compound, symmetry, functional, estimated band gap [eV]
Cr3Ge4NbO24P2, R3, ML-DFT-HSE06, 1.95